# ML estimates for known or invented materials (not first-principles results)

BiInTe3 (Ama2) by ML-HSE06 => estimated band gap Eg 1.10 eV
KHg2(SO3)I3 (Cmc2_1, No. 36) by ML-HSE06 => estimated band gap Eg 3.07 eV
MgTiO2Cl2 (R-3m, No. 166) by ML-HSE06 => estimated band gap Eg 3.91 eV
Ca2Ge9MoSe14 (P2/c) by ML-HSE06 => estimated band gap Eg 0.42 eV
C6H15ClN2Se (R-3, No. 148) by ML-HSE06 => estimated band gap Eg 4.72 eV
Hg2Cd2TeSe3 (C2, No. 5) by ML-HSE06 with spin-orbit coupling => estimated band gap Eg 0.44 eV
BaLaLiS3 (Pnma) by ML-HSE06 => estimated band gap Eg 2.88 eV
Cu2AsS3 (R-3m, No. 166) by ML-HSE06 => estimated band gap Eg 0.00 eV
Y2IrSbH12 (Pmn2_1, No. 31) by ML-HSE06 => estimated band gap Eg 2.21 eV
K2Al2Si3O10 (C2) by ML-GW (G0W0 from r2SCAN) => estimated band gap Eg 8.33 eV
CaVSeO6 (P-31c, No. 163) by ML-HSE06 => estimated band gap Eg 2.72 eV
Nd4Si3Bi2O15 (P2_12_12_1, No. 19) by ML-HSE06 with spin-orbit coupling (remark: 4f levels left out) => estimated band gap Eg 4.85 eV